Properties predicted by machine learning for known or invented materials.

Q: What does ML-r2SCAN on a learned potential's paths give for H vacancy (V(H)) diffusion in Cu3Ge2HSn2Y4 (Pmmm) (path: the easiest)?
A: The migration barrier is 1.33 eV.